Surrogate-model predictions

bulk 2H-WS2, Cd_W-N_S pair by estimated HSE06 (remark: shallow levels aren't counted) => transition level for -2/-3 relative to the VBM 1.31 eV
rutile TiO2, first-neighbour pair formed by a single Re atom replacing Ti and an extra C atom between lattice sites by ML-predicted HSE06 => fixed-charge binding energy for Re_Ti(+2) + C_i(+1) → Re_Ti–C_i(+3) 0.34 eV